{"formula": "non-crystalline (SiO2)0.551(La2O3)0.181(Y2O3)0.181(Al2O3)0.087", "xc": "ML-DFT (r2SCAN)", "remark": "a learned potential made the glass", "static relative permittivity": 13.0}
{"formula": "non-crystalline B2O3–ZnO (98 mol% B2O3, 2 mol% ZnO)", "xc": "ML-DFT (r2SCAN)", "remark": "a learned potential made the glass", "static relative permittivity": 3.70}
{"formula": "non-crystalline Si0.66Al0.34O1.62N0.14", "xc": "ML-DFT (r2SCAN)", "remark": "a learned potential made the glass", "static relative permittivity": 5.29}
{"formula": "amorphous Si60P26Al14 oxide", "xc": "ML-DFT (r2SCAN)", "remark": "a learned potential made the glass", "static relative permittivity": 4.13}